Estimates, from a fitted model

The ML-estimated band gap of Rb₂Sm₂Ge₃Te₂S₈ is 1.90 eV.
Note that the room-temperature ML-estimated band gap E_g of TiCo₀.₅₆Ni₀.₄₄O₃ is 2.32 electron volts.
CsIn₂.₈₈Sn₀.₁₂ shows an ML-estimated forbidden gap of around 0.61 eV.
H₉SeC₇BrCl shows an ML-estimated average volume per atom of around 12.02 Å³.
Re: ML-estimated formation enthalpy of Ti3BiCl13
It's -1.76 eV atom⁻¹.
Sm2SrGa2O7 displays an ML-estimated bulk modulus of 241 GPa.
Recall: the ML-estimated ΔH_f of Ir₃In₂ is -0.11 eV/atom.
% SrCd2N2: ML-estimated κ_L = 2.5 W/(m K)